These calculated values have been blurred a little, so none is exact.

Approximate DFT-r2SCAN | the Si0.75Ge0.25/Si(110) heterojunction with Na incorporated interstitially at the interface (0.6 × 10¹⁴ atoms per square centimeter) (remark: the alloy is an ordered stand-in) | bulk-to-interface segregation energy ΔE_seg (Si0.75Ge0.25 bulk reference) | about -0.02 eV
The ΔE_seg (bulk Si → interface) that approximate DFT-HSE06 assigns to GaP on Si(001) with S incorporated on Si sites at the interface (1.69 × 10¹⁴ atoms per square centimeter) is about -0.3 eV.
We consider Sc migration by the vacancy mechanism in AlN (P63mc, wurtzite, on Al's site, paired with a vacancy of Al, charge -3), for which the approximate DFT-r2SCAN highest saddle-point energy for solute jumps is about 1.9 eV.
Modelling substitutional Ga on Si site 1 (6 Ti and 2 Si neighbors) in the film of the amorphous Ti0.50Si0.50/Si contact (sample 11) with approximate r2SCAN (VASP, relaxed), one finds that the ΔE_seg (bulk reference) is about -0.7 eV.
Evaluating the Schottky barrier to the conduction band for the LaGaO3 (120)–Ag (111) interface with approximate r2SCAN+rVV10 with HSE06 band edges gives about 2.56 eV.
Within the approximate DFT-HSE06 approximation, the E_b for (Sc_Hf-Li_i)^{-1} from Sc_Hf^{-1} + Li_i^{0} (positive = bound) for the (Sc_Hf + Li_i) complex in baddeleyite-type HfO2 (remark: some electrons of Sc_Hf–Li_i(-1) may be the host's own) takes the value -0.03 eV.
Applied to AlAs/In0.25Ga0.75P on Al0.5Ga0.5As(001), approximate HSE06 + spin-orbit coupling gives the valence band offset E_v(AlAs) − E_v(In0.25Ga0.75P) as 0.0 eV.
This section concerns Imma Zn2SnO4(010) [spinel (110)] on F-43m CuI(110), whose W_sep in approximate r2SCAN+rVV10 is 0.63 J/m^2.
In the case of the interface of Al0.25Ga0.75As grown on (001) GaAs, the valence band offset E_v(Al0.25Ga0.75As) − E_v(GaAs) from approximate DFT-HSE06 is about -0.09 eV.
Evaluating the E_b for Fermi level in the middle of the gap (positive = bound) for the (Ag_Cd + In_Cd) complex in CdTe with approximate DFT-HSE06 gives about 0.18 eV.
For Pb solute in Ru at 400 K, the approximate DFT-r2SCAN lowest site segregation energy ΔE_seg is -1.2 eV.
With the approximate DFT-r2SCAN functional, the substitutional dopant energy in the sixth silicon atomic layer from the interface, referenced to the primary interface site for Sn replacing Ge or Si at the interface between Si0.75Ge0.25 and the Si(001) substrate (1.69 × 10¹⁴ atoms per square centimeter) (remark: the alloy is an ordered stand-in) works out to 0.0 eV.
Applied to Te replacing Ge or Si at the interface between Si0.75Ge0.25 and the Si(001) substrate (1.69 × 10¹⁴ atoms per square centimeter) (remark: the alloy is an ordered stand-in), approximate DFT-r2SCAN gives the ΔE_seg (bulk Si → interface) as -0.14 eV.
Within approximate DFT-HSE06, the (+1/+2) level relative to the valence band maximum for the (S_N + N_i) complex in AlN (remark: the host may rearrange around S_N–N_i(+2)) comes to about 2.0 eV.
The approximate DFT-HSE06 number for the E_b for neutral defects (positive = bound) of the (F_O + V_O) complex in o-HfO2 (#29) is about 1.2 eV.
Note on the KTaO3/AgNbO3 heterojunction, strained to AgNbO3 (001): valence band offset E_v(KTaO3) − E_v(AgNbO3) with approximate dielectric-dependent hybrid + spin-orbit coupling is -1.27 eV.
Within approximate DFT-HSE06, the bulk-to-interface segregation energy ΔE_seg (In0.5Al0.5As bulk reference) for phosphorus occupying the arsenic site at the boundary between the In0.5Al0.5As layer and the underlying In0.5Ga0.5As(001) (1.44 × 10¹⁴ atoms per square centimeter) comes to 0.05 eV.
